Machine-learning estimates, not calculations

the R3c BiFeO$_3$(11$\bar{2}$0)/Pnma YScO$_3$(001) interface was studied in estimated r2SCAN+rVV10, where its interfacial work of separation equals 3.1 J/m2.
the I4$_1$/amd TiO$_2$(101)/R$\bar{3}$m NaN$_3$(01$\bar{1}$2) interface was studied in estimated r2SCAN+rVV10, where its interfacial work of separation equals 0.6 J/m2.
the Imma MgB$_7$(010)/F$\bar{4}$3m CdS(110) interface was studied in estimated r2SCAN+rVV10, where its interfacial work of separation equals 2.4 J/m2.
Within estimated r2SCAN+rVV10, the Cmcm CaTi$_2$O$_4$(001)/R$\bar{3}$m B(01$\bar{1}$2) interface (remark: this method failed a lab check: work of separation) is found to have an interfacial work of separation of 2.2 J/m2.
Within estimated r2SCAN+rVV10, the Cmcm TaB(111)/R$\bar{3}$m PdCoO$_2$(01$\bar{1}$5) interface is found to have an interfacial work of separation of 4 J/m2.
Within estimated r2SCAN+rVV10, the I4/mcm Ta$_2$B(001)/Fm$\bar{3}$m LiBr(100) interface (remark: this method failed a lab check: work of separation) is found to have an interfacial work of separation of 0.4 J/m2.
F-43m ZnTe(111)B on R-3m La2GeI2(0001) was studied in estimated r2SCAN+rVV10, where its interfacial work of separation equals 0.2 J/m2.
Within estimated r2SCAN+rVV10, the I4$_1$/a BaMoO$_4$(001)/Pm$\bar{3}$m LaAlO$_3$(110) interface is found to have an interfacial work of separation of 1.1 J/m2.
the Fm$\bar{3}$m Au(100)/Pm$\bar{3}$m YAg(110) interface was studied in estimated r2SCAN+rVV10, where its interfacial work of separation equals 3 J/m2.
the P6/mmm ZrB$_2$(10$\bar{1}$1)/Fd$\bar{3}$m Si(110) interface was studied in estimated r2SCAN+rVV10 (remark: this method failed a lab check: work of separation), where its interfacial work of separation equals 2.8 J/m2.
Within estimated r2SCAN+rVV10, the I4/mcm CuAl$_2$(110)/P3$_2$21 SiO$_2$(10$\bar{1}$0) interface (remark: this method failed a lab check: work of separation) is found to have an interfacial work of separation of 2.5 J/m2.
Within estimated r2SCAN+rVV10, Fd-3m YIr2(111) on P63/mmc Ti2GaN(0001) is found to have an interfacial work of separation of 4.4 J/m2.
the Pm$\bar{3}$m HoRh(110)/P6/mmm YB$_2$(10$\bar{1}$0) interface was studied in estimated r2SCAN+rVV10, where its interfacial work of separation equals 3.8 J/m2.
Within estimated r2SCAN+rVV10, CuPd(110) deposited on Al$_2$SiO$_5$(101) (remark: this method failed a lab check: a work of adhesion's change between two substrates) is found to have an interfacial work of separation of 0.8 J/m2.
the I4/mmm WSi$_2$(101)/R$\bar{3}$m KSmS$_2$(0001) interface was studied in estimated r2SCAN+rVV10 (remark: this method failed a lab check: work of separation), where its interfacial work of separation equals 0.3 J/m2.
the Pm$\bar{3}$m YZn(100)/Pnnm PtGe$_2$(010) interface was studied in estimated r2SCAN+rVV10, where its interfacial work of separation equals 2.9 J/m2.